ML estimates for real and hypothetical materials (not calculations):

Calculations on KLiPuO3(101) in P21/m, monoclinic with an ML model of the study of adsorption in HSE06 (starting from r2SCAN's structures) yield a DFT-HSE06 adsorption energy of atomic oxygen of 2.05 eV.